Rough figures, taken from calculations and perturbed at random

With approximate HSE06, we obtain for As on C's site next to O on C's site in C (Fd-3m) a double donor level (2+/+) above E_v of 0.16 eV. With approximate HSE06, we obtain for a nearest-neighbor N_C–C_Si pair in 4H-SiC (#186) a complex binding energy (energy released on pairing) for neutral defects of 1.74 eV. With approximate HSE06, we obtain for O_i in alpha-quartz SiO2 a double acceptor level (-/2-) above E_v of 3.73 eV. Calculations on a nearest-neighbor V_O–Mg_Hf pair in HfZrO4 (#7) (an ordered alloy) with approximate HSE06 yield a complex binding energy (energy released on pairing) for Mg_Hf²⁻ + V_O⁺ ⇌ (Mg_Hf-V_O)⁻ of 0.94 eV. With approximate HSE06, we obtain for a nearest-neighbor N_i–As_N pair in wurtzite GaN a complex binding energy (energy released on pairing) for neutral defects of -0.12 eV. Calculations on a nearest-neighbor V_O–V_O pair in α-Al2O3 (#167) with approximate HSE06 yield a double acceptor level (-/2-) above E_v of 7.27 eV. With approximate HSE06, we obtain for Sr on Hf's site next to Y on Hf's site in HfO2 (Pca21) an acceptor level (0/-) above E_v of 0.95 eV. Calculations on a nearest-neighbor Sc_Ti–Sc_Ti pair in tetragonal SrTiO3 (#140) with approximate HSE06 (remark: sensitive to the host's soft mode; the perfect host can distort, which the reference lacks) yield a transition level (0/2-) above E_v of 0.91 eV. With approximate HSE06, we obtain for a nearest-neighbor V_N–Si_B pair in BN (#216) (remark: v_N can rearrange into a lower defect) a complex binding energy (energy released on pairing) for Si_B⁰ + V_N⁻ ⇌ (Si_B-V_N)⁻ of 6.43 eV. With approximate HSE06, we obtain for a nearest-neighbor O_N–Li_Al pair in 2H-AlN a complex binding energy (energy released on pairing) for neutral defects of 6.42 eV. Calculations on a nearest-neighbor V_O–V_O pair in C-type Y2O3 with approximate HSE06 (remark: at or just beyond a band edge in HSE06) yield a transition level (-/3-) above E_v of 5.14 eV. Calculations on a nearest-neighbor V_O–Li_Zn pair in wurtzite ZnO (#186) with approximate HSE06 (remark: Li_Zn probably holds its hole too weakly here) yield a complex binding energy (energy released on pairing) for n-type limit, E_F = E_c of 0.37 eV. Calculations on a nearest-neighbor C_O–C_O pair in monoclinic ZrO2 (#14) with approximate HSE06 (remark: C_O–C_O(+8) has rearranged away from the named sites; C_O–C_O(+8) may not be converged; the host may rearrange around C_O(+4); a level of C_O–C_O may be missing) yield a complex binding energy (energy released on pairing) for C_O⁴⁺ + C_O⁴⁺ ⇌ (C_O-C_O)⁸⁺ of -0.87 eV. With approximate HSE06, we obtain for a nearest-neighbor N_O–La_Hf pair in HfSiO4 (#141) (remark: the host may rearrange around La_Hf–N_O(+3)) a complex binding energy (energy released on pairing) for La_Hf⁻ + N_O⁴⁺ ⇌ (La_Hf-N_O)³⁺ of 1.93 eV. Calculations on a nearest-neighbor S_P–Mg_In pair in cubic InP (#216) with approximate HSE06 yield a complex binding energy (energy released on pairing) for E_F = E_v + E_g/2 of 0.67 eV. Calculations on a nearest-neighbor O_As–Be_Ga pair in zinc blende GaAs (#216) with approximate HSE06 (remark: the host may rearrange around Be_Ga–O_As(-2)) yield a transition level (0/2-) above E_v of 1.29 eV. With approximate HSE06, we obtain for a nearest-neighbor N_O–Mg_Sc pair in cubic Sc2O3 a complex binding energy (energy released on pairing) for Mg_Sc⁻ + N_O³⁺ ⇌ (Mg_Sc-N_O)²⁺ of 2.22 eV.